ML estimates for known or invented materials:

| Compound | Space group | System | Method | Remark | Result |
|---|---|---|---|---|---|
| Zr$_5$Ni$_4$Y | P4/m | - | ML-DFT-r2SCAN | without LO-TO splitting | highest optical phonon frequency at Γ 221 cm⁻¹ |
| Yb$_5$BiGe$_2$ | I4/mcm | - | ML-r2SCAN+rVV10 | - | incompressibility 46.3 GPa |
| ZnSiTi(PO4)3 | P1 | - | ML-r2SCAN+U | - | modulus of rigidity (G) 39.9 GPa |
| Pnnm CrB4(001) on P63/mmc YSF(0001) | - | - | ML-r2SCAN+rVV10 with HSE06 band edges | this method failed a lab check | electron barrier height 1.07 eV |
| RaHf(AsO$_4$)$_2$ | C2/m | Ra-site K (K$_{\mathrm{Ra}}$), in the growth limit that most favours this defect | ML-r2SCAN with HSE06 band edges | further charges may be stable | midgap formation energy 0.05 eV |
| (10$\bar{1}$6) dimagnesium silicate surface | P$\bar{3}$m1 | - | ML-DFT-r2SCAN | - | ionization potential 5.36 eV |
| Pd(111)/Al$_2$AsP(100) (P$\bar{4}$m2) [zincblende (110)] Schottky contact | - | - | ML-r2SCAN+rVV10 with HSE06 band edges | this method failed a lab check | electron barrier height 0.74 eV |
| TiN(100)/ML α-In$_2$Se$_3$ (octahedral In down) | - | - | ML-r2SCAN+rVV10 with HSE06 band edges | this method failed a lab check | electron barrier height -0.55 eV |
| Sr$_2$LaCoO$_5$ | P4/nmm | - | ML-DFT-r2SCAN | - | incompressibility 118 GPa |
| (010) K$_2$Zn$_6$O$_7$ surface | Pnnm | - | ML-DFT-r2SCAN | - | ionization potential 4.67 eV |
| amorphous Al$_{36.7}$P$_{2.3}$O$_{60.9}$ | - | - | ML-r2SCAN+rVV10 | a learned potential made the glass | density 3.11 g cm⁻³ |
| Hf(0001)/AlF$_3$(11$\bar{2}$0) interface | - | - | ML-r2SCAN+rVV10 | this method failed a lab check | work of separation 1.18 J/m² |
| SrLa3Mn3CrO12 | R3 | - | ML-r2SCAN+U | - | modulus of rigidity (G) 82 GPa |
| SiAs2 | Pbam | interstitial H, in the growth that favours it most | ML-r2SCAN+rVV10 with HSE06 band edges | further charges may be stable | midgap formation energy 1.65 eV |
| I4/mmm In(001) on Pm-3m NiAl(111) | - | - | ML-r2SCAN+rVV10 | this method failed a lab check | work of separation 2.52 J/m² |
| Ga$_{0.875}$In$_{0.125}$As/InAs on a (001) InP substrate | - | - | ML-HSE06+SOC | this method failed a lab check | valence band step from InAs to In$_{0.125}$Ga$_{0.875}$As -0.01 eV |
| (0001) Pd$_2$CIn$_2$ surface | R$\bar{3}$m | - | ML-r2SCAN+D4 | - | E$_{vac}$ − E$_F$ 4.39 eV |
| BiSbTe8Pd4 | Pmm2 | - | ML-r2SCAN+rVV10 | - | E$_{form}$ -0.26 eV/atom |
| SrGe3 | P-4m2 | - | ML-r2SCAN+rVV10 | - | modulus of rigidity (G) 28.6 GPa |
| KCo2Au3S8 | C2/m | - | ML-DFT-r2SCAN | - | effective mass of electrons 0.71 m₀ |
| RhLaRuH6 | F-43m | - | ML-DFT-r2SCAN | without LO-TO splitting | highest optical phonon frequency at Γ 1797 cm⁻¹ |
| calcium pyroantimonate | C2/m | - | ML-DFT-r2SCAN | - | hole effective mass m$_h$* 3.6 m₀ |
| Y5GaS5 | C2/m | - | ML-r2SCAN+rVV10 | - | modulus of rigidity (G) 45.5 GPa |
| (100) Cu$_3$Pd surface | Pm$\bar{3}$n | - | ML-DFT-r2SCAN | - | E$_{vac}$ − E$_F$ 4.64 eV |
| Ga in Cu at 500 K | - | - | ML-DFT-r2SCAN | - | GB segregation free energy -0.23 eV |
| Nb(110) on MgGa2O4(001) (spinel structure) | - | - | ML-r2SCAN+rVV10 | this method failed a lab check | work of separation 1.55 J/m² |
| a-In$_{0.7}$Ge$_{0.3}$O$_{1.65}$ in contact with GaN | - | - | ML-r2SCAN with hybrid band edges | a learned potential made the glass; this method failed a lab check | conduction band discontinuity (In$_{0.7}$Ge$_{0.3}$O$_{1.65}$ relative to GaN) -1.05 eV |
| Zn0.6875Cd0.3125Se0.8125Te0.1875/In0.625Al0.375P on InP(001) | - | - | ML-HSE06+SOC | this method failed a lab check | conduction band step from Zn$_{0.6875}$Cd$_{0.3125}$Se$_{0.8125}$Te$_{0.1875}$ to In$_{0.625}$Al$_{0.375}$P 0.41 eV |
| Ag$_2$HgGeTe$_4$ | Pc | - | ML-DFT-HSE06 | - | predicted energy gap 0.73 eV |
| La4N2Se3 | C2/c | As on Se's site | ML-r2SCAN+rVV10 with HSE06 band edges | further charges may be stable | trap level E$_t$ − E$_v$ (0/+1) 0.76 eV |
| (100) dimagnesium germanide surface | Fm$\bar{3}$m | from the bulk band edges | ML-DFT-HSE06 | - | ionization potential 3.61 eV |
| C15H15N3O2S | P-1 | - | ML-r2SCAN+rVV10 | without LO-TO splitting | highest optical phonon frequency at Γ 3214 cm⁻¹ |